{"formula": "tetragonal AgAu3", "sg": "P4/mmm, No. 123", "xc": "ML-r2SCAN", "plasma frequency [eV]": 8.5}
{"formula": "tetragonal Al9V3Ni2Pd4", "sg": "P4/mmm, No. 123", "xc": "ML-r2SCAN", "plasma frequency [eV]": 3.0}
{"formula": "Ba8RhIn2", "sg": "C2/m", "xc": "ML-r2SCAN", "plasma frequency [eV]": 1.5}
{"formula": "orthorhombic Sn2SiBe3", "sg": "Fmmm, No. 69", "xc": "ML-r2SCAN", "plasma frequency [eV]": 7.3}
{"formula": "trigonal Zn3Cu12Ni3Sb2", "sg": "P3m1, No. 156", "xc": "ML-r2SCAN", "plasma frequency [eV]": 4.5}
{"formula": "tetragonal DyPdZnSi2", "sg": "I-4m2, No. 119", "xc": "ML-r2SCAN", "plasma energy in r2SCAN [eV]": 4.6}
{"formula": "Sr14Hf6Cr2N9", "sg": "P3m1", "xc": "ML-r2SCAN", "plasma frequency [eV]": 1.7}
{"formula": "orthorhombic Sr2AgHfS5", "sg": "Cmc21, No. 36", "xc": "ML-r2SCAN", "plasma frequency [eV]": 1.5}
{"formula": "tetragonal Y2PtCuB", "sg": "P4/mmm, No. 123", "xc": "ML-r2SCAN", "plasma frequency [eV]": 4.4}
{"formula": "cubic Nd6DySe8", "sg": "Fm-3m, No. 225", "xc": "ML-r²SCAN+rVV10", "plasma frequency [eV]": 4.2}
{"formula": "cubic Sc2PtPd", "sg": "Fm-3m, No. 225", "xc": "ML-r2SCAN", "plasma frequency [eV]": 6.5}
{"formula": "trigonal Zn32Te7Rh8S", "sg": "P-31m, No. 162", "xc": "ML-r2SCAN", "plasma frequency [eV]": 2.7}
{"formula": "tetragonal MgScMnSi2", "sg": "P4/mbm, No. 127", "xc": "ML-r2SCAN", "plasma frequency [eV]": 2.4}
{"formula": "monoclinic Sr2CoGe2", "sg": "C2/m, No. 12", "xc": "ML-r2SCAN", "plasma frequency [eV]": 1.4}
{"formula": "LaRhTi2", "sg": "C2/m", "xc": "ML-r2SCAN", "plasma frequency [eV]": 2.6}
{"formula": "tetragonal VFe5Al4", "sg": "P4/mmm, No. 123", "xc": "ML-r2SCAN", "plasma frequency [eV]": 2.5}
{"formula": "rhombohedral Sr2Pt6GeHf", "sg": "R-3m, No. 166", "xc": "ML-r2SCAN", "plasma frequency [eV]": 2.8}
{"formula": "hexagonal Zr4InC2Te", "sg": "P-6m2, No. 187", "xc": "ML-r2SCAN", "plasma frequency [eV]": 3.3}
{"formula": "orthorhombic La2MgIn3", "sg": "Fmmm, No. 69", "xc": "ML-r2SCAN", "plasma frequency [eV]": 2.7}
{"formula": "cubic HfNiZn2", "sg": "F-43m, No. 216", "xc": "ML-r2SCAN", "plasma frequency [eV]": 3.9}
{"formula": "AgMn2SeO3", "sg": "P-42m", "xc": "ML-r²SCAN+rVV10", "plasma frequency [eV]": 2.4}
{"formula": "Al3Ni5", "sg": "Pmmn", "xc": "ML-r2SCAN", "plasma frequency [eV]": 3.9}
{"formula": "cubic TaFeRhZn", "sg": "F-43m, No. 216", "xc": "ML-r2SCAN", "plasma frequency [eV]": 2.1}
{"formula": "cubic BaCu3In3", "sg": "Pm-3n, No. 223", "xc": "ML-r2SCAN", "plasma frequency [eV]": 4.3}